Machine-learning estimates, not calculations

CoGa(110) [Pm-3m]/AlInN2(100) [Pmc21] [wurtzite (11-20)] interface | ML-estimated r2SCAN+rVV10 (remark: this method failed a lab check: work of separation) | interface separation energy 1.72 J m-2
Pb(111) [Fm-3m]/Ti2O(0001) [P-3m1] interface | ML-estimated r2SCAN+rVV10 | interface separation energy 2.46 J m-2
Pm-3m YPt3(111) on P63/mcm Nb5N6(0001) | ML-estimated r2SCAN+rVV10 | interface separation energy 2.71 J m-2
Mo5Si3(101) [I4/mcm]/Tm(10-10) [P63/mmc] interface | ML-estimated r2SCAN+rVV10 | interface separation energy 3.51 J m-2